About these data: all values are estimated by a machine-learned model of the named method and are neither calculated nor measured. Some random noise has been added.

For a system consisting of Li_Si–S_i in silicon (Si), the estimated hybrid DFT (HSE06) binding energy (positive if they attract) (between neutral defects) is 3.19 eV.
Using estimated DFT (r2SCAN), we find that the interface segregation energy (referenced to the dopant inside the semiconductor, negative if the best interface site attracts it) for selenium at a site normally held by Ge at the boundary between Ge(110) and a film of Ni2Ge (Co2Si type) (remark: an idealized interface) is about -1.94 eV.
For NaF(110) coated with Al(001), with boron at 7.9 atoms per nm² at the boundary (remark: not checked against measurements), the relaxed work of separation at the estimated DFT (r2SCAN) level of theory is 0.8 J/m2.
When the bismuth-on-Si substitution at the boundary between Si(111) and a film of YIn (remark: an idealized interface) is treated with estimated DFT (r2SCAN), the interface segregation energy is -1.7 eV.
As for the TaRu/Si(111) interface with nitrogen at an interstitial site (remark: an idealized interface), the segregation energy (dopant energy at the best interface site minus that inside the semiconductor) with estimated DFT (r2SCAN) comes out at about -1.8 eV.
Based on estimated DFT (r2SCAN), the relaxed film-substrate work of separation for the Al3Sc(111)/Ta2C(01-11) interface with 1.0e15 atoms/cm² of silicon (remark: not checked against measurements) is estimated at 1.6 J/m2.
In estimated DFT (r2SCAN), the segregation energy (energy change on moving the dopant from inside the semiconductor to its most stable interface site) associated with magnesium substituting for Si at the NbGe2/Si(110) interface (remark: an idealized interface) is -2.44 eV.
For Mo(110) deposited over carbon at a coverage of 0.83 ML on Ti-terminated TiB2(0001) (remark: this method has passed no lab check, and failed one on pairs that react), estimated r²SCAN+rVV10 gives the relaxed work of separation as 7.06 J/m2.
Turning to a vacancy of In next to Mn on Ga's site in CuAu-I ordered InGaAs2 (P-4m2, an ordered alloy), the estimated hybrid DFT (HSE06) binding energy (positive = bound) for neutral defects amounts to 0.6 eV.
